ML-DFT (r2SCAN) predicts that monoclinic GaCu$_4$Ba in C2/m, No. 12 has a predicted band-gap energy of 0.00 eV.
ML-r2SCAN+rVV10 gives a-In$_{0.43}$Zn$_{0.3}$Sn$_{0.27}$O$_{1.485}$ (remark: a learned potential made the glass) a modulus of elasticity of 110 GPa.
ML-DFT (r2SCAN) gives Cr in dilute solid solution in body-centered cubic niobium a dissolution energy from the elemental solute of 0.41 eV.
ML-DFT (r2SCAN) predicts that monoclinic Ir$_2$Sr$_3$P$_4$ in C2/m, No. 12 has a bulk modulus of 79 GPa.
ML-r2SCAN with HSE06's shift gives amorphous P69Se17S14 (remark: a learned potential made the glass; this method failed a lab check) a predicted Tauc gap of 1.67 eV.
ML-hybrid DFT (HSE06) predicts that triclinic K$_2$TeP$_2$O$_8$ in P1, No. 1 has a predicted band-gap energy of 5.21 eV.
ML-r2SCAN+rVV10 predicts that the Nb(110)/ML HfS$_2$ contact has an unrelaxed work of adhesion of 2.47 J m⁻².
ML-r2SCAN+rVV10 with HSE06 band edges predicts that trigonal Mg$_3$Nb$_6$O$_{11}$(01$\bar{1}$2) on a cubic GaAs(110) substrate has a band offset VBM(Mg$_3$Nb$_6$O$_{11}$) − VBM(GaAs) of 0.04 eV.
ML-DFT (r2SCAN) predicts that monoclinic CdGeAsP in Cc, No. 9 has a static k value of 14.9.
ML-DFT (r2SCAN) gives orthorhombic Ti$_2$Ta$_2$Mg$_3$La$_4$N$_{12}$ in Pmm2, No. 25 a bulk modulus of 158 GPa.
ML-DFT (r2SCAN) predicts that paired Ir-on-Rh and Rh-on-Ir antisites in tetragonal IrRh$_2$ZrB in P4/mmm, No. 123 (charge: 0) has an E$_f$ (close antisite pair) of 0.47 eV.
ML-DFT (r2SCAN) gives orthorhombic GaZnIrCa in Amm2, No. 38 a free-carrier plasma frequency of 4.25 eV.